Task: estimate the ML-r2SCAN result for MoTc2Co intermetallic (P4_2/n).
Answer: predicted energy band gap 0.00 eV

Q: What does ML-r2SCAN+rVV10 give for C10H24BrN2NaO5 (C2)?
A: The predicted energy band gap is 5.29 eV.

Task: estimate the ML-r2SCAN result for Pd6PtGeS2 (P-3m1).
Answer: predicted energy band gap 0.00 eV

Q: What does ML-r2SCAN+rVV10 give for Pb2TlYLiNa2Cl11 (C2/c)?
A: The predicted energy band gap is 4.13 eV.